# Values estimated by a neural network for materials that may not exist (not calculations)

1. non-crystalline Ge$_{0.84}$Nb$_{0.14}$Ti$_{0.02}$O$_{2.07}$: ML-r²SCAN+rVV10 (remark: a learned potential made the glass) formation energy per atom (E$_{form}$) -1.9 eV/atom
2. non-crystalline Al$_{47}$B$_7$H$_{28}$N$_{18}$ (ρ = 2.215 g/cm³): ML-r²SCAN+rVV10 (remark: a learned potential made the glass) formation energy per atom (E$_{form}$) -0.4 eV/atom